Estimates from a network trained on simulations for possibly hypothetical materials

With ML-r2SCAN meta-GGA, we obtain for Cu2Ni4O3F6 in C2/m an atomic volume of 10.4 Å3/atom. Calculations on ScNiEr₂ in #123 with ML-r2SCAN meta-GGA yield a Poisson ratio of 0.285. With ML-r2SCAN meta-GGA, we obtain for Am4Bi3 in I-43d an imaginary relative permittivity (2nk) at 633 nm of 12.3. Calculations on Ca₃Cu₄Ga₂ in #12 with ML-r2SCAN meta-GGA yield a crystal binding energy relative to isolated atoms of 3.34 eV atom⁻¹. With ML-r2SCAN meta-GGA, we obtain for Zn₂Pt₃O₈ in #12 an electronic part of the polarisability (αel) of 23.7 Å³ per formula unit. With ML-r2SCAN shifted to the HSE06 gap + spin-orbit coupling, we obtain for CsKNpGaO₆ in #119 a static index of refraction (electronic only) of 1.93. Calculations on Fe₂₃O₃₂ in #8 with ML-r2SCAN+U shifted to the HSE06 gap yield a reciprocal dispersive power of 9.3. With ML-r2SCAN meta-GGA, we obtain for TiPtCu in P63/mmc a reflectivity at 450 nm of 50.2 %. With ML-r2SCAN meta-GGA, we obtain for HfNi₃Si₂ in #12 a reflectivity at 633 nm of 52.4 %. Calculations on NiCo2F6 in P-31m with ML-r2SCAN+U and HSE06 yield a refraction index of 1.574. With ML-r2SCAN+rVV10, we obtain for IrAsO₃ in #36 a bulk modulus under hydrostatic loading of 63 GPa. With ML-r2SCAN meta-GGA, we obtain for SrSiRuO₅ in #15 a phonon contribution to the Helmholtz free energy (T = 600 K) of -25 meV/atom. Calculations on Na₈ZrMo₆O₂₄ in #12 with ML-r2SCAN meta-GGA yield a predicted logarithmic volume derivative of the minimum direct bandgap of -0.19 eV. Calculations on VRh₄La₂ in #166 with ML-r2SCAN meta-GGA yield an atomic volume of 18.5 Å3/atom. With ML-r2SCAN+rVV10 with HSE06 band edges, we obtain for a tellurium antisite on the cadmium site in MgCdGa₂GeTe₂S₄ in #46 (remark: further charges may be stable) a (0/-) thermodynamic transition level below the conduction band edge of 0.67 eV. Calculations on Cu (001)/LaScO₃ (100) with ML-r2SCAN+rVV10 yield a separation between the metal and substrate slabs of 1.78 angstrom. With ML-r2SCAN meta-GGA, we obtain for Zr9Co16SiRh7 in P42/m a highest spin moment in any atom-centred sphere of 1.70 μB. With ML-r2SCAN+rVV10 shifted to the HSE06 gap, we obtain for LaAgSb₂O₅ in #7 a real part of the refractive index for E ∥ c at 589 nm of 2.27. With ML-r2SCAN meta-GGA, we obtain for Dy₆HgSi₂ in #71 a bulk modulus under hydrostatic loading of 63 GPa. Calculations on Cu₂Ru₂P in #65 with ML-r2SCAN meta-GGA yield a transverse elastic wave velocity vt of 2.80 km s⁻¹. With ML-r2SCAN meta-GGA, we obtain for YRh4Ga3 in P4/mmm a luminous transmittance of a 10 nm thick film of 22.7 %. With ML-r2SCAN meta-GGA, we obtain for YMnFe4 in F-43m a phonon contribution to the Helmholtz free energy (T = 600 K) of -152 meV/atom. Calculations on Mg21Cr2Ni in I-4 with ML-r2SCAN meta-GGA yield a largest principal plasma frequency of 3.97 eV. Calculations on LiHfPtSn in #216 with ML-r2SCAN meta-GGA yield a DOS at EF of 0.383 per eV per atom.